## triclinic La1 Ni2 O7 Sc1 Sr2 (P-1, #2), 300 K
ML-r2SCAN results
isotope-pure lattice thermal conductivity (LTC): 2.99 W/m·K

## Y3NiPd2O9 (C2/c), at 300 K
ML-r2SCAN+U results
isotope-pure lattice thermal conductivity (LTC): 5.9 W/m·K

## rhombohedral Rb9 S10 Se3 Te1 Zn5 (R3, #146), temperature: 300
ML-r2SCAN+rVV10 results
κL (avg., isotopically pure, 300 K, r2SCAN-BTE): 0.43 W/m·K

## tetragonal Al1 In1 Se4 Zn1 (I-4, #82), 300 K
ML-r2SCAN+rVV10 results
isotope-pure lattice thermal conductivity (LTC): 6.6 W/m·K

## rhombohedral Cd1 Mo1 N4 W1 (R3m, #160), temperature: 300
ML-r2SCAN results
κL (avg., isotopically pure, 300 K, r2SCAN-BTE): 32.1 W/m·K

## monoclinic Cu4 Rb2 Sc6 Si1 Te14 (Pc, #7), 300 K
ML-r2SCAN+rVV10 results
isotope-pure lattice thermal conductivity (LTC): 0.63 W/m·K

## orthorhombic Cr1 Ga1 Se3 (Pnma, #62), 300 K
ML-r2SCAN results
isotope-pure lattice thermal conductivity (LTC): 10.7 W/m·K

## MgZnSb4 (F222), temperature: 300
ML-r2SCAN+rVV10 results
κL (avg., isotopically pure, 300 K, r2SCAN-BTE): 3.3 W/m·K

## Ba11As4Se5 (Cc), at 300 K
ML-r2SCAN results
isotope-pure lattice thermal conductivity (LTC): 0.76 W/m·K

## NbSe4Br (C2/c)
ML-r2SCAN+rVV10 results
κL (avg., isotopically pure, 300 K, r2SCAN-BTE): 1.94 W/m·K

## tetragonal Hf1 Mg6 S8 (P-42m, #111), temperature: 300
ML-r2SCAN+rVV10 results
κL (avg., isotopically pure, 300 K, r2SCAN-BTE): 8.4 W/m·K

## YBiS3 (P21/m), at 300 K
ML-r2SCAN+rVV10 results
isotope-pure lattice thermal conductivity (LTC): 3.09 W/m·K

## monoclinic Bi3 I4 Mg8 V1 (P2_1, #4), 300 K
ML-r2SCAN+rVV10 results
isotope-pure lattice thermal conductivity (LTC): 0.65 W/m·K

## monoclinic B2 La1 O6 Sc1 (P2_1/m, #11)
ML-r2SCAN results
κL (avg., isotopically pure, 300 K, r2SCAN-BTE): 2.82 W/m·K

## orthorhombic Mn1 O3 Se1 (Pnma, #62), 300 K
ML-r2SCAN results
isotope-pure lattice thermal conductivity (LTC): 2.57 W/m·K

## triclinic Ga3 O4 (P-1, #2), 300 K
ML-r2SCAN+rVV10 results
isotope-pure lattice thermal conductivity (LTC): 9.0 W/m·K